Formula, Symmetry, System, Theory, Remark, Result
Cs₃CaNi₂F₉, #188, -, ML-hybrid DFT (HSE06), -, predicted band gap 6.51 eV
V₆TaAl₇ (011̄2), #148, -, ML-DFT (r2SCAN), -, work function 4.22 eV
Li₂GeO₃ (110), #36, -, ML-DFT (r2SCAN), -, ionization potential 6.58 eV
NdAgTi2O6, Pmc21, Al on Ti's site, "an ML model of the study of a defect (r2SCAN, against HSE06's band edges)", further charges may be stable, "defect's formation energy in mid-gap, under the growth that favours it 0.12 eV"
CaCu₂O₄, #88, C_O, ML-r2SCAN with HSE06 band edges, further charges may be stable, transition level above valence band (+1/0) 1.60 eV
TlGaTe2, I-42d, "neutral Tl vacancy, Tl-rich", ML-DFT (r2SCAN), -, defect formation energy 0.97 eV
"tetragonal Pt₂Si(112) on an orthorhombic LaOS(110) substrate, fit 2", -, -, ML-r2SCAN+rVV10, this method failed a lab check, work of separation 1.04 J/m²
La₆MnGe₂S₁₄, #162, -, ML-DFT (r2SCAN), -, mean electron mass 2.01 electron masses
Mg3Ga2SiSn4O16, C2/c, (310) surface, ML-DFT (r2SCAN), -, ionization potential 6.72 eV
"In₀.₂₅Al₀.₆₂₅Ga₀.₁₂₅N/In₀.₁₂₅Al₀.₆₂₅Ga₀.₂₅N heterojunction, pseudomorphic on AlN(0001)", -, -, ML-HSE06+SOC, this method failed a lab check, hole barrier from the first layer into the second 0.17 eV
ScOs2, P63/mmc, -, ML-DFT (r2SCAN), -, shear modulus 67 GPa
NaMn(SeCN)₃·3H₂O, #147, -, ML-r2SCAN+rVV10, -, mean electron mass 2.67 electron masses
a-Co₀.₆₃Zr₀.₁₉B₀.₁₈, -, -, ML-DFT (r2SCAN), a learned potential made the glass; the modulus is about 15% above a fully relaxed glass's, Young's modulus 154 GPa
Ni(001)/TeO₂(101) interface, -, -, ML-r2SCAN+rVV10 with HSE06 band edges, -, electron barrier 1.82 eV
Mg₆VSn₂Pt₄W₂, #25, -, ML-DFT (r2SCAN), -, plasma frequency 2.73 eV
SrMgPdGe₂, #119, -, ML-DFT (r2SCAN), -, plasma frequency 4.46 eV
Ba₂CdTeO₆ (145̄0), #148, -, ML-DFT (r2SCAN), -, ionization potential 5.43 eV
Tl(0001)/single-layer phosphorene, -, -, ML-r2SCAN+rVV10, -, unrelaxed work of separation 0.54 J/m²
non-crystalline Ti₀.₈₆Y₀.₁₄Ox, -, -, ML-DFT (r2SCAN), a learned potential made the glass, static dielectric constant 30.2
amorphous La35Bi33Al32 oxide, -, -, ML-r2SCAN+rVV10, a learned potential made the glass, Young's modulus 67 GPa
GaP (112̄0), #160, -, ML-r2SCAN+rVV10, -, surface energy 1.03 J/m²
CuCd₂AlTe₂Se₂ (210), #5, -, ML-r2SCAN+rVV10, -, ionization potential 5.31 eV
non-crystalline silicon yttrium lanthanum oxynitride (Si₀.₈₃Y₀.₁₂La₀.₀₅O₁.₁₀₁N₀.₅₄₂), -, -, an ML model of a learned potential, -, density 3.15 g/cm³
Cs₁₀Hf₅O₂F₃₀, #2, -, ML-r2SCAN+rVV10, -, energy of formation -3.59 eV per atom
Rh₂Sn in contact with AlAs(110), -, -, ML-r2SCAN with HSE06 band edges, this method failed a lab check, electron barrier 0.89 eV
cubic ZnS(100)/rhombohedral Ba₃P₂O₈(0001) stack, -, -, ML-r2SCAN+rVV10 with HSE06 band edges, -, valence offset (film less substrate) 1.70 eV
cubic TbZn(100)/tetragonal ZnF₂(110), -, -, ML-r2SCAN+rVV10 with HSE06 band edges, this method failed a lab check; 4f levels left out, electron barrier 0.58 eV
Pt₇Cu, #53, -, ML-DFT (r2SCAN), without LO-TO splitting, top optical phonon 218 cm⁻¹
bcc Co, -, Al at infinite dilution, ML-DFT (r2SCAN), -, heat of solution from its element -1.02 eV
non-crystalline aluminum boron lanthanum oxynitride (Al₀.₅₃B₀.₃₉La₀.₀₈O₁.₃₉N₀.₀₇₃), -, -, ML-r2SCAN+rVV10, a learned potential made the glass, density 3.12 g/cm³
Ta6Mo5Pt, Pm, (11-1) surface, ML-DFT (r2SCAN), -, surface energy 3.01 J/m²
non-crystalline silicon lanthanum tantalum oxynitride (Si₀.₅₁La₀.₃₉Ta₀.₁O₁.₄₉₁N₀.₂₄₃), -, -, ML-hybrid DFT (HSE06), a learned potential made the glass, predicted gap with tail states 4.61 eV